Estimates for ideal, clean interfaces

Ti5Si4(100)/KYS2(0001) by surrogate r2SCAN+rVV10 (remark: this method failed a lab check: work of separation) → work of separation 0.41 J/m²
Cu3Sn(100)/yttrium dodecaboride (111) by surrogate r2SCAN+rVV10 → work of separation 3.09 J/m²
thorium silicate (110)/zirconium germanate (001) by surrogate r2SCAN+rVV10 → work of separation 1.46 J/m²
magnesium tetraboride (001)/barium hydride chloride (001) by surrogate r2SCAN+rVV10 → work of separation 0.62 J/m²
germanium nitride (10-10)/lanthanum oxychloride (001) by surrogate r2SCAN+rVV10 → work of separation 0.33 J/m²
Ta3B2(110)/nickel antimonide (10-10) by surrogate r2SCAN+rVV10 → work of separation 2.67 J/m²
Ti6O(0001)/molybdenum(111) by surrogate r2SCAN+rVV10 → work of separation 4.82 J/m²
CoPt(001)/nickel monosilicide (111) by surrogate r2SCAN+rVV10 → work of separation 4.8 J/m²
YAg(100)/gallium phosphate (10-10) by surrogate r2SCAN+rVV10 (remark: this method failed a lab check: work of separation) → work of separation 2.56 J/m²
Pt2Ge3(100)/Hf2N2S(0001) by surrogate r2SCAN+rVV10 (remark: this method failed a lab check: work of separation) → work of separation 1.54 J/m²
rhodium(100)/lanthanum monosulfide (100) by surrogate r2SCAN+rVV10 → work of separation 2.85 J/m²
iron(110)/scandium digermanide (010) by surrogate r2SCAN+rVV10 → work of separation 3.45 J/m²
K(110) on WC-ended W2C(110) (ζ-Fe2N structure) by surrogate r2SCAN+rVV10 (remark: this method has passed no lab check, and failed one on pairs that react) → work of separation 1.28 J/m²
Pm-3m ScAl3(110) on P63/mmc Ho(10-10) by surrogate r2SCAN+rVV10 → work of separation 2.72 J/m²
chromium aluminum carbide (0001)/tantalum digermanide (0001) by surrogate r2SCAN+rVV10 → work of separation 5.2 J/m²
indium bismuthide (001)/PrHg(100) by surrogate r2SCAN+rVV10 → work of separation 1.73 J/m²
nickel subsulfide (21-31)/hexagonal cobalt(10-10) by surrogate r2SCAN+rVV10 → work of separation 2.34 J/m²
Fd-3m Ge(110) on P21/c Ca3WO6(010) by surrogate r2SCAN+rVV10 → work of separation 1.3 J/m²
aluminum(111)/W-terminated ditungsten boride (001) by surrogate r2SCAN+rVV10 (remark: this method has passed no lab check, and failed one on pairs that react) → work of separation 4.41 J/m²
Pm-3m HoRh(110) on I4/mcm W5Si3(110) by surrogate r2SCAN+rVV10 → work of separation 3.63 J/m²
P63/mmc Nb2GaC(0001) on Fm-3m ScN(100) by surrogate r2SCAN+rVV10 (remark: this method failed a lab check: work of separation) → work of separation 2.38 J/m²
LaNi2(100)/HoTl(100) by surrogate r2SCAN+rVV10 → work of separation 2.85 J/m²
strontium oxide (100)/LaAsTe(001) by surrogate r2SCAN+rVV10 → work of separation 0.85 J/m²
trivanadium silicide (100)/K2PtS2(001) by surrogate r2SCAN+rVV10 (remark: this method failed a lab check: work of separation) → work of separation 0.74 J/m²